Surrogate-model predictions for materials that may not exist.

ML-r2SCAN+rVV10 gives hexagonal HfB2(10-11) deposited on cubic ZnS(110) (remark: this method failed a lab check) an ideal work of separation of 1.4 J/m^2.

ML-r2SCAN+rVV10 predicts that cubic GaSb(110) deposited on rhombohedral Al2O3(01-12) (remark: this method failed a lab check) has an ideal work of separation of 0.5 J/m^2.

ML-r2SCAN+rVV10 gives trigonal La2O3(01-11) deposited on rhombohedral ScAlCO(01-12) (remark: this method failed a lab check) an ideal work of separation of 1.3 J/m^2.

ML-r2SCAN+rVV10 gives Pm-3m SrMg(100) on R-3 La4Ti3O12(10-14) (remark: this method failed a lab check) an ideal work of separation of 1.4 J/m^2.

ML-r2SCAN+rVV10 gives Pm-3m ScPd3(110) on Fd-3m La2Zr2O7(110) (remark: this method failed a lab check) an ideal work of separation of 1.3 J/m^2.

ML-r2SCAN+rVV10 predicts that I4/mcm Ta2B(101) on Fm-3m K2Pt(110) (remark: this method failed a lab check) has an ideal work of separation of 2.2 J/m^2.

ML-r2SCAN+rVV10 predicts that tetragonal SnO2(100) deposited on tetragonal Ba2OTe(001) (remark: this method failed a lab check) has an ideal work of separation of 0.6 J/m^2.

ML-r2SCAN+rVV10 predicts that cubic C(100) deposited on tetragonal V3B2(201) (remark: this method failed a lab check) has an ideal work of separation of 5.5 J/m^2.

ML-r2SCAN+rVV10 predicts that face-centered cubic Rh(111) deposited on hexagonal Ti(10-10) (remark: this method failed a lab check) has an ideal work of separation of 6.1 J/m^2.

ML-r2SCAN+rVV10 predicts that cubic LaRh2(110) deposited on TiO2(101) (P42/mnm), fit 3 (remark: this method failed a lab check) has an ideal work of separation of 2.1 J/m^2.

ML-r2SCAN+rVV10 predicts that P6/mmm YCu5(0001) on P41212 TeO2(101) (remark: this method failed a lab check) has an ideal work of separation of 2.5 J/m^2.

ML-r2SCAN+rVV10 predicts that Cmcm ZrSi2(010) on I41/amd GdVO4(100) (remark: this method failed a lab check) has an ideal work of separation of 1.7 J/m^2.

ML-r2SCAN+rVV10 predicts that hexagonal Hf(10-11) deposited on orthorhombic CaCl2(010) (remark: this method failed a lab check) has an ideal work of separation of 0.9 J/m^2.

ML-r2SCAN+rVV10 predicts that P63mc ZnS(10-10) [4H polytype] on Fm-3m CaO(100) (remark: this method failed a lab check) has an ideal work of separation of 0.7 J/m^2.

ML-r2SCAN+rVV10 gives orthorhombic HfSi(001) deposited on cubic PbTiO3(110) (remark: this method failed a lab check) an ideal work of separation of 2.0 J/m^2.

ML-r2SCAN+rVV10 gives tetragonal KAlF4(001) deposited on rhombohedral KYS2(0001) (remark: this method failed a lab check) an ideal work of separation of 0.8 J/m^2.

ML-r2SCAN+rVV10 predicts that tetragonal BiOCl(001) deposited on tetragonal MnIr(101) (remark: this method failed a lab check) has an ideal work of separation of 0.7 J/m^2.

ML-r2SCAN+rVV10 gives rhombohedral Ni3C(01-12) deposited on monoclinic AlGa3N4(010) [wurtzite (11-20)] (remark: this method failed a lab check) an ideal work of separation of 2.7 J/m^2.

ML-r2SCAN+rVV10 gives orthorhombic ZnAs(010) deposited on cubic In2O3(110) (remark: this method failed a lab check) an ideal work of separation of 1.3 J/m^2.

ML-r2SCAN+rVV10 predicts that tetragonal SrAu2O4(110) deposited on rhombohedral Ga2O3(0001) (remark: this method failed a lab check) has an ideal work of separation of 1.8 J/m^2.

ML-r2SCAN+rVV10 predicts that bcc Cs(110) deposited on half-Heusler HoNiSb(110) (remark: this method failed a lab check) has an ideal work of separation of 0.7 J/m^2.

ML-r2SCAN+rVV10 gives C2/m NbTe2(20-1) on P63/mmc Ti(0001) (remark: this method failed a lab check) an ideal work of separation of 2.2 J/m^2.

ML-r2SCAN+rVV10 predicts that I41md TaP(101) on P-4m2 Ga2AsP(100) [zincblende (110)] (remark: this method failed a lab check) has an ideal work of separation of 1.9 J/m^2.

ML-r2SCAN+rVV10 gives Fm-3m KI(110) on Fd-3m LaRh2(111) (remark: this method failed a lab check) an ideal work of separation of 0.8 J/m^2.

ML-r2SCAN+rVV10 gives face-centered cubic Pt(111) deposited on K2NiF4-type Ba2ZrS4(101) (remark: this method failed a lab check) an ideal work of separation of 1.8 J/m^2.

ML-r2SCAN+rVV10 predicts that P42/nmc HfO2(001) on Pbam Ti9Se2(010) (remark: this method failed a lab check) has an ideal work of separation of 2.2 J/m^2.

ML-r2SCAN+rVV10 gives P-62m TaN(10-10) on R-3m Bi4Se3(0001) (remark: this method failed a lab check) an ideal work of separation of 2.0 J/m^2.

ML-r2SCAN+rVV10 predicts that foordite SnNb2O6(100) deposited on orthorhombic Cu3AsS4(010) (remark: this method failed a lab check) has an ideal work of separation of 0.4 J/m^2.

ML-r2SCAN+rVV10 predicts that cubic FeCo(110) deposited on cubic Ir(111) (remark: this method failed a lab check) has an ideal work of separation of 5.5 J/m^2.

ML-r2SCAN+rVV10 gives monoclinic BiSe2(100) deposited on hexagonal MoTe2(0001), fit 2 (remark: this method failed a lab check) an ideal work of separation of 0.3 J/m^2.

ML-r2SCAN+rVV10 predicts that orthorhombic GdScO3(001) deposited on orthorhombic LaGaO3(100) (remark: this method failed a lab check) has an ideal work of separation of 3.3 J/m^2.

ML-r2SCAN+rVV10 predicts that orthorhombic YGe3(010) deposited on monoclinic ScTaO4(110) (remark: this method failed a lab check) has an ideal work of separation of 1.6 J/m^2.